ML estimates for known or invented materials.

1. rhombohedral MgCN<sub>2</sub>(01-12)/hexagonal SrAs(10-10) interface: ML-r²SCAN+rVV10 (remark: this method failed a lab check) interfacial work of separation 0.74 J m⁻²
2. cubic La(111)/orthorhombic YGe(010) interface: ML-r²SCAN+rVV10 (remark: this method failed a lab check) interfacial work of separation 1.81 J m⁻²
3. hexagonal PdTe(10-10)/hexagonal Cr<sub>2</sub>AlC(0001) interface, fit 2: ML-r²SCAN+rVV10 (remark: this method failed a lab check) interfacial work of separation 3.04 J m⁻²
4. P42/mnm GeO2(110) on I4/mmm ZrAl3(001): ML-r²SCAN+rVV10 (remark: this method failed a lab check) interfacial work of separation 2.20 J m⁻²